Estimates from a network trained on simulations for materials that may not exist (not calculations).

ML-r²SCAN run on Pt9Ag6Co40In5 (space group R3m, No. 160) finished: volume = 13.2 Å3/atom
ML-r²SCAN run on IrNiCoAl3 (space group Cm, No. 8) finished: volume = 12.6 Å3/atom
ML-r2SCAN+rVV10 run on Lu2CClF (space group P2_12_12_1, No. 19) finished: volume = 17.1 Å3/atom
ML-HSE run on ZrMgLiNaF8 (space group I-4, No. 82) finished: volume = 11.4 Å3/atom
ML-r2SCAN+U+rVV10 run on ZnAg2Br4 (space group I-42m, No. 121) finished: volume = 28.9 Å3/atom
ML-r²SCAN run on Ag2Sn5Zr2 (space group P4/mmm, No. 123) finished: volume = 22.7 Å3/atom
ML-r2SCAN+rVV10 run on Pb2K2Te3 (space group C2/c, No. 15) finished: volume = 38.5 Å3/atom
ML-r2SCAN+rVV10 run on Si2TeO5 (space group C2/c) finished: volume = 14.5 Å3/atom